Output of a DFT surrogate for materials that may not exist.

Q: What does ML-HSE06 give for N on O's site in Sr3InRhO6 (space group R-3c) (remark: further charges may be stable)?
A: The transition level above valence band (0/-1) is 1.64 eV.

Task: estimate the ML-HSE06 result for an I substitutional on F (I_F) in scheelite-type SrZnF4 (remark: further charges may be stable).
Answer: transition level above valence band (0/-1) 6.47 eV

Q: What does ML-HSE06 give for Br on O's site in Y3O4Br (space group Cmcm) (remark: further charges may be stable)?
A: The transition level above valence band (0/-1) is 5.41 eV.

Q: What does ML-HSE06 give for a P substitutional on Te (P_Te) in Cu2BeSiTe4 (space group I-42m) (remark: further charges may be stable)?
A: The transition level above valence band (0/-1) is 0.05 eV.